## I4/mmm Ba2SnO4 (001)/Fm-3m Cu (111) interface
ML-r²SCAN+rVV10 results
remark: this method failed a lab check
work of interfacial separation: 0.9 J/m^2

## SrMgSi (Pnma), Li on Mg's site
ML-DD-RSH-CAM results
remark: further charges may be stable
(0/-) CTL above the VBM: 0.0 eV

## BaPtAg (P-6m2, no. 187)
ML-r2SCAN results
plasma frequency ωp: 3.9 eV

## TbFeSi (P4/nmm)
ML-r2SCAN results
plasma frequency ωp: 2.3 eV

## TlCeCl6 (I4/mcm, no. 140)
ML-r²SCAN+rVV10 results
effective mass of a hole (m*h): 5 m_0

## TiPd5Zn4 (C2/m, no. 12)
ML-r2SCAN results
plasma frequency ωp: 3.6 eV

## a-InSiHfOx (In:Si:Hf = 46:36:18)
ML-r²SCAN+rVV10 results
remark: a learned potential made the glass
ΔE_form: -2.6 eV atom⁻¹

## BaPTe3 (P21/c), P vacancy
ML-DD-RSH-CAM results
remark: further charges may be stable
(+/0) CTL above the VBM: 1.2 eV

## GaAsSb (Sb fraction 0.3125)/Al0.1875Ga0.8125As0.8125P0.1875 heterojunction, pseudomorphic on Ge(110)
ML-HSE06+SOC results
remark: this method failed a lab check
CBO (Al0.1875Ga0.8125As0.8125P0.1875 − GaAs0.6875Sb0.3125): 0.1 eV

## SrMg2O3 (Cmmm, no. 65)
ML-r2SCAN results
αV/3 at room temperature: 12 ppm/°C

## ScCuGe (P-6m2, no. 187)
ML-r2SCAN results
plasma frequency ωp: 3.4 eV

## Sc7V8MoPbO34 (Pca21, no. 29), vanadium self-interstitial
ML-r²SCAN with HSE06 band edges results
remark: further charges may be stable
(+/0) CTL above the VBM: 1.8 eV

## BaTaO3 (Pm-3m, no. 221), migration of the oxygen vacancy, path: the easiest
ML-r²SCAN on a learned potential's paths results
activation barrier for hopping: 2.3 eV

## AuCuZrSe3 (P-4n2, no. 118)
ML-r²SCAN+rVV10 results
shear modulus μ: 21 GPa

## AlN (P63mc), Mg on Al's site
ML-PBE0 results
remark: further charges may be stable
(0/-) CTL above the VBM: 1.0 eV

## (105)-oriented FeCo3Be4 surface (P4/mmm, no. 123)
ML-r2SCAN results
electron work function: 4.8 eV